Estimated by a model fitted to DFT

At the estimated HSE06 level, the In-on-Hf substitution as a nearest neighbour of a single O interstitial in m-HfO2 (remark: shallow levels aren't counted) shows a 0/-1 level, VBM-referenced of 1.29 eV.
According to ML-HSE06, the P_Al-Zr_Al complex in corundum (Al2O3) (remark: shallow levels aren't counted) has an energy of the +3/+1 transition above the valence band top of 3.95 eV.